Estimates for ideal, clean interfaces

formula & method & remark & work of interfacial separation [J/m2] \\
\hline
nickel monoaluminide (111) [Pm$\bar{3}$m] grown on trinickel silicide (100) [Pm$\bar{3}$m] & ML-predicted r2SCAN+rVV10 & - & 4.4 \\
niobium phosphide (001) [I4$_{1}$md] grown on manganese selenide (100) [Fm$\bar{3}$m] & ML-predicted r2SCAN+rVV10 & this method failed a lab check: work of separation & 2.2 \\